ML-r²SCAN+rVV10 gives the Zn–Mg antisite pair in ZnMgTe2 (I-42d) (charge: 0) an E_f (close antisite pair) of 0.04 eV.
ML-r²SCAN predicts that TaNaCs2S4 (P-43m) has an average linear thermal expansion coefficient at 300 K of 24.8 ×10⁻⁶ K⁻¹.
ML-r²SCAN+rVV10 with HSE06 band edges predicts that the nickel monoaluminide (110)/zirconium disulfide monolayer contact (remark: this method failed a lab check) has an n-SBH of 0.39 eV.
ML-r²SCAN gives palladium/4H-SiC(0001) an interface energy E_int of -0.74 J m⁻².
ML-r²SCAN gives a dilute solid solution of tungsten in ω-hafnium metal a solution enthalpy referenced to the pure solute element of 1.28 eV.
ML-r²SCAN+rVV10 predicts that the (0 1 -1) face of Cd2Si2Te7Se (P1) has a valence band maximum below the vacuum level of 5.26 eV.
ML-r²SCAN with HSE06's shift gives Se0.45As0.22Ge0.21Ga0.12 glass (remark: a learned potential made the glass; this method failed a lab check) an estimated optical band gap (Tauc) of 1.16 eV.
an ML model of a dielectric-dependent hybrid + spin-orbit coupling gives silver tantalate/bismuth scandate grown on SrTiO3(001) (remark: this method failed a lab check) a conduction band offset ΔEc (positive if lower in the first layer) of 0.54 eV.
ML-r²SCAN gives the (1 1 1) face of Ga4In3Ca11 (Fm-3m) a work function φ of 3.07 eV.
ML-r²SCAN gives the (1 0 0) face of Mg2AgCu (Fm-3m) a specific surface energy of 1.24 J m⁻².
ML-HSE06 + spin-orbit coupling predicts that InGaSb (In fraction 0.125)/Al0.0625Ga0.9375As0.5625Sb0.4375 grown on InP(001) (remark: this method failed a lab check) has a conduction band offset ΔEc (positive if lower in the first layer) of -0.29 eV.
ML-r²SCAN predicts that the (1 1 0) face of AuAg3Sc2 (P4mm) has a specific surface energy of 1.20 J m⁻².
ML-r²SCAN gives IrMnAs (Pnma) a Drude plasma energy ħΩ_p of 2.57 eV.
ML-HSE06 + spin-orbit coupling predicts that InAs/GaAs0.875Sb0.125 on GaSb(110) (remark: this method failed a lab check) has a valence band offset ΔEv (positive if lower in the second layer) of -0.35 eV.
ML-DD-r²SCANH predicts that Tm5S2O3F5 (P1) (remark: 4f levels left out) has an estimated energy gap of 5.03 eV.
ML-r²SCAN with hybrid band edges predicts that the Al0.9Mg0.1O1.45/molybdenum ditelluride monolayer interface (remark: a learned potential made the glass; this method failed a lab check) has an electron injection barrier of 1.66 eV.